Surrogate-model predictions

α-Al2O3, Li at a site normally held by Al next to the Mg-on-Al substitution | ML-estimated HSE06 (remark: shallow levels aren't counted) | 0/-1 ionization level above the VBM: 1.17 eV
monoclinic HfO2, V_Hf-Cr_i pair | ML-predicted HSE06 | binding energy with pair and constituents neutral: 7.94 eV
tetragonal ZrO2, Ru in interstitial configuration [+2] | surrogate r2SCAN | energy barrier for diffusion (excluding formation): 2.67 eV
3C-SiC in F-43m, B_C-S_C complex | ML-predicted HSE06 | Fermi-level-dependent binding energy at the valence band's top: 0.11 eV